Estimated by a model fitted to DFT

Bi(01-12) (R-3m) with a Pt3Ge(101) (I4/mcm) overlayer
functional: ML-r2SCAN+rVV10
work of separation: 1.76 J/m²

interface between Fe(110) and YVO4(110) (zircon type)
functional: ML-r2SCAN+rVV10
remark: this method failed a lab check: a work of adhesion's change between two substrates
work of separation: 1.47 J/m²

FePt(001) (P4/mmm) with a Li(110) (Im-3m) overlayer
functional: ML-r2SCAN+rVV10
work of separation: 3.21 J/m²

Cmcm BaPd(010) on I-42m Cu2HgGeS4(110)
functional: ML-r2SCAN+rVV10
remark: this method failed a lab check: work of separation
work of separation: 1.65 J/m²

Ta2N(0001) (P-31m) with a W2C(010) (Pbcn) overlayer
functional: ML-r2SCAN+rVV10
work of separation: 6.03 J/m²

interface between Al(111) and Ga2O3(100) (β-gallia structure)
functional: ML-r2SCAN+rVV10
remark: this method failed a lab check: a work of adhesion's change between two substrates
work of separation: 0.81 J/m²

HfRu(100) (Pm-3m) with a K(100) (Im-3m) overlayer
functional: ML-r2SCAN+rVV10
work of separation: 1.22 J/m²

Pm-3m ScRh3(100) on I41md TaP(103)
functional: ML-r2SCAN+rVV10
work of separation: 4.42 J/m²

R-3m Bi4Se3(0001) on I4/mmm Bi2O2Se(103)
functional: ML-r2SCAN+rVV10
remark: this method failed a lab check: work of separation
work of separation: 0.43 J/m²

AlInAs2(112) (P-4m2) [zincblende (110)] with a WS2(0001) (P63/mmc) overlayer
functional: ML-r2SCAN+rVV10
work of separation: 0.23 J/m²

MgBr2(0001) (P-3m1) with an AlAs(111)A (F-43m) overlayer
functional: ML-r2SCAN+rVV10
work of separation: 0.29 J/m²

Ba2ZnAs2(010) (Ibam) with a MgCl2(0001) (P-3m1) overlayer
functional: ML-r2SCAN+rVV10
work of separation: 0.29 J/m²

P63/mmc Mg(10-11) on Cmcm TaB(001)
functional: ML-r2SCAN+rVV10
work of separation: 2.6 J/m²

interface between Ru(0001) and TiB(210) (FeB type)
functional: ML-r2SCAN+rVV10
remark: this method has passed no lab check, and failed one on pairs that react
work of separation: 5.73 J/m²

R-3 BaSnF6(10-10) on Pa-3 SrN2O6(100)
functional: ML-r2SCAN+rVV10
work of separation: 0.58 J/m²

TaN(100) (Fm-3m) with a PmPo(100) (Fm-3m) overlayer
functional: ML-r2SCAN+rVV10
work of separation: 1.53 J/m²

Nb2AlC(0001) (P63/mmc) with an YbPd(111) (Pm-3m) overlayer
functional: ML-r2SCAN+rVV10
work of separation: 3.36 J/m²

InS(101) (Pnnm) with a Tl2O(0001) (R-3m) overlayer
functional: ML-r2SCAN+rVV10
work of separation: 0.46 J/m²

YbSi2(11-20) (P6/mmm) with a Pt2Si(101) (I4/mmm) overlayer
functional: ML-r2SCAN+rVV10
work of separation: 2.72 J/m²

Cr3C2(100) (Pnma) with an YNi2(100) (Fd-3m) overlayer
functional: ML-r2SCAN+rVV10
work of separation: 3.81 J/m²

Pnma Cr3C2(100) on P63/mmc WSe2(0001)
functional: ML-r2SCAN+rVV10
remark: this method failed a lab check: work of separation
work of separation: 1.36 J/m²

YCuS2(100) (Pnma) with a BaNbO3(100) (Pm-3m) overlayer
functional: ML-r2SCAN+rVV10
remark: this method failed a lab check: work of separation
work of separation: 0.96 J/m²

As(0001) (R-3m) with a HgIn(01-12) (R-3m) overlayer
functional: ML-r2SCAN+rVV10
work of separation: 0.57 J/m²

BeSe(100) (F-43m) with a LaAlO3(10-14) (R-3c) overlayer
functional: ML-r2SCAN+rVV10
work of separation: 1.54 J/m²

InGaSb2(100) (P-4m2) [zincblende (110)] with a TiB2(0001) (P6/mmm) overlayer
functional: ML-r2SCAN+rVV10
remark: this method failed a lab check: work of separation
work of separation: 2.83 J/m²

P-6m2 LiPd(10-10) on R-3c Fe2O3(0001)
functional: ML-r2SCAN+rVV10
remark: this method failed a lab check: work of separation
work of separation: 2.24 J/m²

WC(10-10) (P-6m2) with a TiRu(110) (Pm-3m) overlayer
functional: ML-r2SCAN+rVV10
work of separation: 5.37 J/m²

CuGaS2(110) (I-42d) with a VIr3(110) (Pm-3m) overlayer
functional: ML-r2SCAN+rVV10
remark: this method failed a lab check: work of separation
work of separation: 2.74 J/m²

SrGa4(103) (I4/mmm) with a LaSe(100) (Fm-3m) overlayer
functional: ML-r2SCAN+rVV10
work of separation: 1.19 J/m²

Ba3In2O6(001) (I4/mmm) with a Na2PtO2(010) (Immm) overlayer
functional: ML-r2SCAN+rVV10
work of separation: 0.76 J/m²

CaMg2Sb2(10-11) (P-3m1) with a Ta4AlC3(0001) (P63/mmc) overlayer
functional: ML-r2SCAN+rVV10
remark: this method failed a lab check: work of separation
work of separation: 1.83 J/m²

SiC2N4(100) (Pn-3m) with a Cr(100) (Im-3m) overlayer
functional: ML-r2SCAN+rVV10
remark: this method failed a lab check: work of separation
work of separation: 2.11 J/m²